Surrogate-model predictions

With surrogate HSE06, we obtain for substitutional Ti on the Hf site and a single Te atom replacing O on neighbouring sites in monoclinic HfO2 a binding energy of the complex formed via Te_O(+2) + Ti_Hf(0) → Te_O–Ti_Hf(+2) of 1.2 eV.
With ML-HSE06, we obtain for substitutional As on the O site next to K on the Al sublattice in θ-Al2O3 a E_B (neutral) of 3.93 eV.
With ML-estimated HSE06, we obtain for the K_i defect with H at an interstitial site as its nearest neighbour in hexagonal La2O3 an energy lowering upon pairing, H_i(-1) + K_i(+1) → H_i–K_i(0) of 0.32 eV.
With ML-predicted HSE06, we obtain for a complex of an extra, interstitial Cr atom and a H interstitial in 4H-SiC a binding energy in the neutral charge state of 2.79 eV.
Calculations on the Be_i-Ni_i complex in wurtzite GaN (P63mc) with ML-HSE06 yield an energy gain upon Be_i(+2) + Ni_i(0) → Be_i–Ni_i(+2) of 0.27 eV.
With ML-predicted HSE06, we obtain for the Sb_Ga-C_i pair in zinc-blende GaAs (F-43m) a binding energy (positive if they attract) (Sb_Ga(+2) + C_i(0) → Sb_Ga–C_i(+2)) of 0.25 eV.
With ML-HSE06, we obtain for the nearest-neighbour pair of substitutional As on the In site and C at a site normally held by O in bixbyite In2O3 a binding energy of the neutral pair of 2.6 eV.
Calculations on a complex of the aluminum vacancy and a nitrogen interstitial in wurtzite AlN with ML-predicted HSE06 yield a binding energy associated with v_Al(-2) + N_i(0) → v_Al–N_i(-2) of 2.93 eV.